Surrogate-model predictions for materials that may not exist.

With ML-r²SCAN+rVV10 shifted to the HSE06 gap, we obtain for monoclinic B14H12MnN2O6 in P21/c an estimated excess of the optical onset over the energy gap of 0.318 eV.

With ML-r²SCAN+rVV10 shifted to the HSE06 gap, we obtain for orthorhombic InP2Rb3 in Ibam a direct optical absorption onset E_onset at 10 μm⁻¹ of 2.39 eV.

Calculations on tetragonal Au4InZn in P42/nmc with ML-DFT (r2SCAN) yield an energy of the lowest-lying plasmon of 9.9 eV.

Calculations on BaSr2Ca2F10 in R-3m with ML-r²SCAN+U and HSE06 yield an ε_ionic of 6.5.

With ML-DFT (r2SCAN), we obtain for rhombohedral CoF6K in R-3 a maximum polar LO phonon wavenumber of 719 cm-1.

Calculations on monoclinic Bi2Gd3I8O8Sc3 in C2 with ML-DFT (r2SCAN) yield a wavenumber ν̃ of the most intense IR line of 406 cm-1.

With ML-DFT (r2SCAN), we obtain for tetragonal Ba3Fe8Sb6Si2Sr in I4/mmm a wavelength of the dip in reflectivity of 468 nm.

With ML-DFT (r2SCAN), we obtain for orthorhombic Li3Mn3NaPt8W3 in Pnma a transport spin polarization of 8 %.